All values below are estimates from a machine-learned model of what the named method would give, not calculations or measurements. Some random noise has been added.

Q: What is the ML-estimated r2SCAN interface segregation energy for Sn occupying one Ge site at the plane of contact between GdSi and Ge(110) (remark: an idealized interface)? A: about -0.4 eV.
In the case of the Ga_Al substitutional defect paired with the Ga-on-Al substitution at nearest-neighbour distance in wurtzite AlN, the binding energy (energy released when two neutral defects form a neutral pair) from ML-estimated HSE06 is about 0.7 eV.
Question: For the Cd(0001)-on-rhenium diboride-type ReB2(10-10) interface carrying an amount of H equivalent to 0.92 ML (remark: this method has passed no lab check, and failed one on pairs that react), what is the interfacial work of separation (both surfaces relaxed, impurity retained by the one that binds it more strongly) in ML-estimated r2SCAN+rVV10? Answer: 0.9 J/m2.
What does ML-estimated r2SCAN+rVV10 give for the relaxed film-substrate work of separation of an overlayer of In(101) on anti-CdI2-type Ta2C(0001) with a sheet density of 8.0e14 P atoms per cm² at the buried interface (remark: this method has passed no lab check, and failed one on pairs that react)? 1.08 J/m².
ML-estimated r2SCAN+rVV10 puts the relaxed film-substrate work of separation for In(101) bonded to Ta2O5(111) (B-type pentoxide structure) with an amount of Mn equivalent to 1.30 ML in between (remark: this method failed a lab check: a work of adhesion's change between two substrates) at 0.99 J/m².
The ML-estimated HSE06 value of the defect binding energy (pair and separate parts all uncharged, positive means bound) for zinc-blende ZnTe containing substitutional As on the Te site and N at a site normally held by Te as nearest neighbours is -0.11 eV.
Applied to the Pt_i defect directly beside a single C interstitial in Ge (Fd-3m), ML-estimated HSE06 gives the pairing energy (isolated neutral defects minus neutral pair, positive if bound) as 1.52 eV.
Note on the complex formed when Zr at an interstitial site joins a vacant site bordered by one Se in substitutional positions in Si (Fd-3m) (remark: all defects neutral): interstitial-to-cluster binding energy with ML-estimated HSE06 is 2.9 eV.
Entry for the K(110)/rock salt-type TiN(110) junction incorporating 6.2e14 atoms/cm² of C (remark: not checked against measurements): ML-estimated r2SCAN relaxed work of adhesion = 0.93 J/m2.
For a system consisting of the ZrGe/Ge(001) interface with one O atom in an interstitial position (remark: an idealized interface), the ML-estimated r2SCAN bulk-to-interface transfer energy (dopant energy at the best interface site minus that in the semiconductor) is -2.12 eV.
ML-estimated HSE06 binding energy for the Cr-on-Si substitution in the first coordination shell of Co substituting for Si in silicon (remark: all defects neutral): 1.2 eV.
In ML-estimated r2SCAN, the relaxed work of adhesion associated with the Ag(111)/Ta-ended aluminium diboride-type TaB2(0001) interface after the addition of 6.9 atoms of B per square nanometre (remark: not checked against measurements) is 2.6 J/m2.
Here the binding energy (drop in energy from two distant neutral defects to one neutral pair) for the nearest-neighbour configuration of an extra Cr atom between lattice sites and In at a site normally held by Si in Si (Fd-3m) is given by ML-estimated HSE06 as 1.78 eV.
If you need the neutral-pair binding energy for a substitutional P atom directly beside interstitial Ti in Si, ML-estimated HSE06 gives about 0.6 eV.
